Machine-learning estimates, not calculations

Crystal & Space group & System & Method & Remark & Result \\
\hline
α-Al2O3 & - & vacant Al site paired with a Cu interstitial & ML-predicted HSE06 & shallow levels aren't counted & +1/0 transition level relative to the CBM (downward) 7.01 eV \\
monoclinic HfO2 & P21/c & nearest-neighbor pair of substitutional Mo on the Hf sublattice and F replacing an O atom & ML-HSE06 & - & binding energy for F_O(+1) + Mo_Hf(0) → F_O–Mo_Hf(+1) -0.01 eV \\
3C-SiC & F-43m & Be on Si's site next to Mo on Si's site & ML-HSE06 & - & fixed-charge binding energy (q = +1) 1.2 eV \\
silicon & - & N_Si-Fe_i pair & ML-predicted HSE06 & - & binding energy at E_F = the valence band's top 0.55 eV \\